{"compound": "monoclinic Rb2Sm2PaSe6", "space_group": "C2/m, No. 12", "method": "ML-r²SCAN+rVV10", "average electron effective mass [m0]": 2.01}
{"compound": "cubic Cs4CdTe3PbO2", "space_group": "Pa-3, No. 205", "method": "ML-r²SCAN+rVV10", "average electron effective mass [m0]": 0.84}
{"compound": "orthorhombic C3H5F3O2", "space_group": "Pna21, No. 33", "method": "ML-r²SCAN+rVV10", "average electron effective mass [m0]": 3.7}
{"compound": "monoclinic NaTaSiO5", "space_group": "C2/c, No. 15", "method": "ML-r²SCAN", "average electron effective mass [m0]": 1.26}
{"compound": "cubic K2TlRuF6", "space_group": "Fm-3m, No. 225", "method": "ML-r²SCAN", "average electron effective mass [m0]": 22.2}
{"compound": "orthorhombic K2TlBr3", "space_group": "Immm, No. 71", "method": "ML-r²SCAN+rVV10", "average electron effective mass [m0]": 0.60}
{"compound": "triclinic La6MnBr10", "space_group": "P-1, No. 2", "method": "ML-r²SCAN+rVV10", "average electron effective mass [m0]": 5.6}
{"compound": "NaSr2ReN4", "space_group": "Pnma", "method": "ML-r²SCAN", "average electron effective mass [m0]": 1.34}
{"compound": "rhombohedral KNaYBiF8", "space_group": "R32, No. 155", "method": "ML-r²SCAN", "average electron effective mass [m0]": 2.40}
{"compound": "monoclinic SrAgNiF6", "space_group": "P21/c, No. 14", "method": "ML-r²SCAN+U+rVV10", "average electron effective mass [m0]": 6.2}
{"compound": "Na2MgSc2PbF12", "space_group": "P2/m", "method": "ML-r²SCAN", "average electron effective mass [m0]": 5.5}
{"compound": "orthorhombic Ta2NbIn2SbO12", "space_group": "Pbcm, No. 57", "method": "ML-r²SCAN+U", "average electron effective mass [m0]": 1.30}
{"compound": "Na16Nb3AlN8O5", "space_group": "R-3", "method": "ML-r²SCAN", "average electron effective mass [m0]": 0.52}
{"compound": "RbB5S6(SH)4·2H2O", "space_group": "Aea2", "method": "ML-r²SCAN+rVV10", "average electron effective mass [m0]": 2.20}
{"compound": "triclinic C19H20Ru", "space_group": "P-1, No. 2", "method": "ML-r²SCAN", "average electron effective mass [m0]": 7.5}
{"compound": "orthorhombic KLiSr2Br6", "space_group": "Pbam, No. 55", "method": "ML-r²SCAN+rVV10", "average electron effective mass [m0]": 0.39}
{"compound": "rhombohedral MoSb2O6(SO4)2", "space_group": "R-3, No. 148", "method": "ML-r²SCAN+rVV10", "average electron effective mass [m0]": 3.4}
{"compound": "cubic lithium aluminum hexahydride (Li3AlH6)", "space_group": "Fm-3m, No. 225", "method": "ML-r²SCAN", "average electron effective mass [m0]": 0.43}
{"compound": "monoclinic ZnGa2SiN4", "space_group": "Cm, No. 8", "method": "ML-r²SCAN, without spin-orbit coupling, over all directions", "average electron effective mass [m0]": 0.265}
{"compound": "Cs3Cd2Cl7", "space_group": "I4/mmm", "method": "ML-r²SCAN+rVV10", "average electron effective mass [m0]": 0.47}
{"compound": "monoclinic KIr(PO4)2", "space_group": "C2/m, No. 12", "method": "ML-r²SCAN", "average electron effective mass [m0]": 4.3}
{"compound": "rhombohedral Sn4Sb3IrO12", "space_group": "R-3, No. 148", "method": "ML-r²SCAN+U", "average electron effective mass [m0]": 1.15}
{"compound": "orthorhombic Rb3PSe4", "space_group": "Pnma, No. 62", "method": "ML-r²SCAN+rVV10", "average electron effective mass [m0]": 1.00}
{"compound": "tetragonal AgInSnS4", "space_group": "P4122, No. 91", "system": "carriers: both", "method": "ML-HSE06 with spin-orbit coupling where it matters, over all directions", "average electron effective mass [m0]": 0.188}